# Surrogate-model predictions for possibly hypothetical materials (not simulated directly)

ML-r2SCAN+rVV10 run on BaRa3SbAsO (C2/m) finished: estimated least direct gap with spin-orbit coupling = 0.82 eV
ML-HSE run on VAs3F14 (Pnma) finished: estimated least direct gap with spin-orbit coupling = 4.27 eV